These calculated values have been blurred a little, so none is exact.

We report the approximate DFT-r2SCAN W$_{sep}$ (unrelaxed) for amorphous hafnium oxide with a crystalline aluminum metal gate, with 2 interfacial O atoms per nm² (remark: a learned potential made the glass) as 2.8 J/m2.
Q: What is the approximate r²SCAN+rVV10 work of separation W$_{sep}$ for the orthorhombic germanium monosulfide (001)/monoclinic LiTa$_{3}$O$_{8}$(110) interface? A: about 0.2 J/m2.
For nickel hopping between interstitial positions in monoclinic HfO$_{2}$ (net charge 0), the upper limit of the migration energy for three-dimensional diffusion at the approximate DFT-r2SCAN level of theory is about 3.03 eV.
The approximate r²SCAN+rVV10 functional places the W$_{ad}$ (unrelaxed) for monolayer BiOI on Pd(111) at 0.85 J/m2.
We consider Zn substituting for Al, Ga or In at the In$_{0.5}$Al$_{0.5}$P/In$_{0.5}$Ga$_{0.5}$P(001) interface (at a coverage of 1.55 × 10¹⁴ atoms cm⁻²), for which the approximate DFT-r2SCAN ΔE$_{seg}$ (In$_{0.5}$Ga$_{0.5}$P bulk → interface) is about 0.1 eV.
Our approximate r²SCAN+rVV10 with HSE06 band edges estimate of the valence band lineup (film measured from the substrate) for Cmcm Ta3N5(001) on R-3m Sb2Te3(0001) is about -0.5 eV.
The approximate r²SCAN with HSE06 band edges hole injection barrier for dihafnium silicide on top of InGaAs$_{2}$(001) (remark: this method failed its lab check) is about 1.04 eV.
In approximate DFT-r2SCAN, the grain-boundary segregation free energy ΔG$_{seg}$ associated with Ru in Ag at 450 K is about 0.1 eV.
In approximate DFT-r2SCAN, the max. E$_{TS}$ over solute jumps associated with diffusion of yttrium-site aluminum via yttrium vacancies in bixbyite Y$_{2}$O$_{3}$ (triply negative) is 1.8 eV.
With exchange and correlation described by approximate DFT-HSE06, the barrier to migration in the [0 0 1] direction for silver hopping between interstitial positions in zircon-type HfSiO$_{4}$ (net charge 0, unpaired electrons: 1) is about 0.2 eV.
